Within ML-r2SCAN with HSE06 band edges, a VNi₂ contact to H-terminated diamond(001) (remark: this method failed a lab check) is found to have an E_c − E_F at the interface of 4.74 eV.

a ScSi contact to AlN(0001) was studied in ML-r2SCAN with HSE06 band edges (remark: this method failed a lab check), where its E_c − E_F at the interface equals 2.15 eV.

Within ML-r2SCAN with HSE06 band edges, AuPb2 on AlGaN2(0001) (remark: this method failed a lab check) is found to have an E_c − E_F at the interface of 1.42 eV.

Mo on AlN(10-10) was studied in ML-r2SCAN with HSE06 band edges (remark: this method failed a lab check), where its E_c − E_F at the interface equals 2.70 eV.